compound  space group  functional  bulk modulus B0 [GPa]
Rh₆Fe₈Al₄Sr₆S₃  P4/mbm  ML-r2SCAN  73
WTi₄C₄N  P2/m  ML-r2SCAN  300
CdRh2Se4  Fd-3m  ML-r2SCAN+rVV10  94
Zr₂V₂N  P4/mmm  ML-PBEsol  180
Ag₃Ga₂AlSe₆  P2₁2₁2  ML-r2SCAN  55
BaCa4LaMg2  R3m  ML-r2SCAN  19.0
Rh₂Cu₂ZnAl₆Y₂₁  I4/mcm  ML-r2SCAN  58
MgLa₂SrN₂O₂  Ccce  ML-r2SCAN  108